Surrogate-model predictions

[surrogate r²SCAN+rVV10] P63/mmc Zr(0001) on Cmc21 Cs2Se3(010) (remark: this method failed a lab check: work of separation): work of separation = 2 J/m²
[surrogate r²SCAN+rVV10] film of rhodium(001) on δ-MoN-type molybdenum mononitride (10−10) (remark: this method has passed no lab check, and failed one on pairs that react): work of separation = 3.8 J/m²
[surrogate r²SCAN+rVV10] pentatungsten trisilicide (110) [I4/mcm]/magnesium iodide (01-11) [P-3m1] interface (remark: this method failed a lab check: work of separation): work of separation = 0.9 J/m²
[surrogate r²SCAN+rVV10] film of rhodium(001) on berlinite-type gallium phosphate (01−12) (remark: this method failed a lab check: a work of adhesion's change between two substrates): work of separation = 1.1 J/m²
[surrogate r²SCAN+rVV10] P63/mmc Ti3SiC2(0001) on Pm-3m CoAl(111): work of separation = 5 J/m²
[surrogate r²SCAN+rVV10] Cu3Au(110) [Pm-3m]/iridium oxide (100) [P42/mnm] interface: work of separation = 2.4 J/m²
[surrogate r²SCAN+rVV10] Fd-3m LuRh2(100) on P-6m2 TaN(10-10): work of separation = 2.6 J/m²
[surrogate r²SCAN+rVV10] Cmcm ScSi(010) on P4/mbm Hf3Ge2(110): work of separation = 2.7 J/m²
[surrogate r²SCAN+rVV10] tungsten carbide (10-10) [P-6m2]/KLaTe2(10-11) [R-3m] interface (remark: this method failed a lab check: work of separation): work of separation = 0.5 J/m²
[surrogate r²SCAN+rVV10] terbium oxytelluride (103) [I4/mmm]/InGaAs2(100) [P-4m2] [zincblende (110)] interface: work of separation = 0.6 J/m²
[surrogate r²SCAN+rVV10] palladium(111) [Fm-3m]/LaNi2(111) [Fd-3m] interface: work of separation = 3.7 J/m²
[surrogate r²SCAN+rVV10] Pd2Ge(11-21) [P-62m]/TaIr3(111) [Pm-3m] interface: work of separation = 3.7 J/m²
[surrogate r²SCAN+rVV10] titanium monoboride (101) [Pnma]/Mg2NF(101) [I41/amd] interface (remark: this method failed a lab check: work of separation): work of separation = 2 J/m²
[surrogate r²SCAN+rVV10] titanium aluminide (001) [P4/mmm]/SrPd2(111) [Fd-3m] interface: work of separation = 2.6 J/m²
[surrogate r²SCAN+rVV10] silver aluminum selenide (103) [I-42d]/copper(I) iodide (110) [F-43m] interface: work of separation = 0.4 J/m²
[surrogate r²SCAN+rVV10] SrPd5(0001) [P6/mmm]/dysprosium(0001) [P63/mmc] interface: work of separation = 4.2 J/m²
[surrogate r²SCAN+rVV10] Cs2Se3(110) [Cmc21]/lithium telluride (111) [Fm-3m] interface: work of separation = 0.3 J/m²
[surrogate r²SCAN+rVV10] nickel ditelluride (0001) [P-3m1]/AuSn4(001) [Ccce] interface: work of separation = 0.7 J/m²
[surrogate r²SCAN+rVV10] vanadium(110) [Im-3m]/barium titanate (100) [P4mm] interface (remark: this method failed a lab check: work of separation): work of separation = 3.3 J/m²
[surrogate r²SCAN+rVV10] titanium diboride (0001) [P6/mmm]/NbIr3(100) [Pm-3m] interface: work of separation = 6.9 J/m²
[surrogate r²SCAN+rVV10] niobium monoxide (100) [Pm-3m]/titanium monoxide (201) [C2/m] interface: work of separation = 3 J/m²
[surrogate r²SCAN+rVV10] copper dialuminide (101) [I4/mcm]/Ti6Ge5(011) [Ibam] interface: work of separation = 3 J/m²
[surrogate r²SCAN+rVV10] Fm-3m ScS(100) on Fm-3m NbN(100): work of separation = 1 J/m²
[surrogate r²SCAN+rVV10] zirconium molybdate (001) [C2/c]/tin monoxide (001) [P4/nmm] interface: work of separation = 0.4 J/m²
[surrogate r²SCAN+rVV10] SrGa4(103) [I4/mmm]/zinc orthostannate (001) [Imma] [spinel (100)] interface (remark: this method failed a lab check: work of separation): work of separation = 1.5 J/m²
[surrogate r²SCAN+rVV10] Fm-3m Pd(111) on Cmcm TiSi2(010): work of separation = 4.4 J/m²
[surrogate r²SCAN+rVV10] calcium sulfide (100) [Fm-3m]/MgSe2(100) [Pa-3] interface: work of separation = 0.4 J/m²
[surrogate r²SCAN+rVV10] TiAl(101) on Y-ended YB2(0001) (aluminium diboride structure) (remark: this method has passed no lab check, and failed one on pairs that react): work of separation = 2.6 J/m²
[surrogate r²SCAN+rVV10] P63/mcm Sc5Si3(0001) on P-3m1 CaI2(0001) (remark: this method failed a lab check: work of separation): work of separation = 0.4 J/m²
[surrogate r²SCAN+rVV10] HfIr3(100) [Pm-3m]/strontium titanate (100) [Pm-3m] interface (remark: this method failed a lab check: work of separation): work of separation = 3.2 J/m²
[surrogate r²SCAN+rVV10] Co2FeGa(111) [Fm-3m]/BaO2H2(001) [P21/c] interface (remark: this method failed a lab check: work of separation): work of separation = 1.2 J/m²
[surrogate r²SCAN+rVV10] P6/mmm LaCu2(10-11) on Pmmn Cu3Sn(001): work of separation = 2.2 J/m²